Estimated by a model fitted to DFT

Calculations on the Mg_Ga-V_Ga pair in zinc-blende GaP with ML-HSE06 yield a binding energy (positive if they attract) (Mg_Ga(-1) + v_Ga(0) → Mg_Ga–v_Ga(-1)) of 0.26 eV. Calculations on a complex of substitutional Ag on the C sublattice and a C vacancy in 4H-SiC with ML-estimated HSE06 yield a binding energy (positive if they attract) (Ag_C(-3) + v_C(0) → Ag_C–v_C(-3)) of 2.51 eV. With ML-predicted HSE06, we obtain for B in place of one Mg atom paired with Ba replacing a Mg atom in rock-salt MgO (remark: shallow levels aren't counted) a thermodynamic 0/-1 level above the valence band of 6.03 eV. With estimated HSE06, we obtain for Na on Mo's site next to Se on S's site in 2H-MoS2 (space group P63/mmc) (remark: shallow levels aren't counted) a position of the -2/-3 level above the VBM of 1.07 eV. Calculations on the Be_Si-V_Si complex in α-quartz SiO2 with ML-estimated HSE06 (remark: shallow levels aren't counted) yield a (-1/-2) level measured from the valence band maximum of 3.6 eV. Calculations on interstitial W beside a S atom at an interstitial site in 2H-WS2 (space group P63/mmc) with ML-estimated HSE06 yield a pair binding energy at total charge 0 of 1.49 eV. Calculations on a Be atom occupying an Al site next to a S_O substitution in α-Al2O3 with ML-HSE06 (remark: shallow levels aren't counted) yield a transition level below conduction band (+5/+3) of 7.7 eV. With ML-estimated HSE06, we obtain for Nb on the W sublattice paired with the Ca-on-W substitution at nearest-neighbour distance in bulk 2H-WSe2 a binding energy for all-neutral constituents of 0.54 eV.